Machine-learning estimates, not calculations

According to ML-HSE06, F on O's site next to La on Ti's site in rutile TiO2 in P42/mnm has a stabilization energy of the pair in F_O(+1) + La_Ti(0) → F_O–La_Ti(+1) of 0.15 eV. According to estimated HSE06, the In_La-Sr_La pair in rhombohedral LaAlO3 has a binding energy (positive if they attract) (In_La(+1) + Sr_La(0) → In_La–Sr_La(+1)) of 0.34 eV. At the ML-estimated HSE06 level, Mo on Si's site next to P on Si's site in zircon-type ZrSiO4 shows an association energy for Mo_Si(-2) + P_Si(-1) → Mo_Si–P_Si(-3) of 0.29 eV. At the estimated HSE06 level, the C_i-Cu_i pair in monoclinic HfO2 shows a binding energy (positive if they attract) (C_i(0) + Cu_i(+1) → C_i–Cu_i(+1)) of 0.75 eV. According to ML-HSE06, the V_P-Mn_i pair in zinc-blende InP has a pair binding energy for a Fermi level at the valence band's top of -0.24 eV. According to ML-estimated HSE06, the Ti_Hf-W_Zr complex in Hf0.5Zr0.5O2 in hafnia's polar orthorhombic form, with Hf and Zr in alternate (001) planes has a binding energy for all-neutral constituents of 0.19 eV. At the surrogate HSE06 level, P at a site normally held by O in the first coordination shell of the H interstitial in cubic Sc2O3 in Ia-3 shows a pair binding energy at total charge -2 of -0.02 eV. According to estimated HSE06, the first-neighbour pair formed by P occupying one Si site and an extra Fe atom between lattice sites in silicon has a charge-neutral pair binding energy of 0.01 eV. At the estimated HSE06 level, a complex of Na replacing a Ca atom and Nb in place of one Ca atom in CaF2 in Fm-3m shows a pair binding energy for a Fermi level at mid-gap of 0.48 eV. According to ML-HSE06, a complex of a Sn atom occupying a C site and an extra, interstitial Fe atom in 3C-SiC has an energy gain upon Sn_C(+1) + Fe_i(+1) → Sn_C–Fe_i(+2) of 0.53 eV. At the estimated HSE06 level, a nearest-neighbor pair of substitutional calcium on the zirconium sublattice and barium in place of one zirconium atom in m-ZrO2 shows a binding energy associated with Ba_Zr(0) + Ca_Zr(-2) → Ba_Zr–Ca_Zr(-2) of 0.92 eV. According to surrogate HSE06, the nearest-neighbour pair of the Hf_Al substitutional defect and As occupying one N site in wurtzite AlN has a binding energy of the pair in charge state +3 of -0.79 eV. According to ML-predicted HSE06, Cl occupying one O site directly beside Al on the In sublattice in bixbyite In2O3 has a pair binding energy for a Fermi level at mid-gap of 0.38 eV. At the ML-predicted HSE06 level, the As_C-Cr_i pair in diamond shows a binding energy (positive if they attract) (As_C(+1) + Cr_i(-1) → As_C–Cr_i(0)) of 2.74 eV. At the estimated HSE06 level, a nearest-neighbor pair of a K_i interstitial and In on the Ga site in zinc-blende GaAs in F-43m shows a charge-conserving binding energy for In_Ga(0) + K_i(+1) → In_Ga–K_i(+1) of 0.05 eV. At the surrogate HSE06 level, an extra Mn atom between lattice sites paired with Si at a site normally held by N at nearest-neighbour distance in β-Si3N4 in P63/m shows a pair binding energy (Si_N(-1) + Mn_i(+1) → Si_N–Mn_i(0)) of 2.39 eV.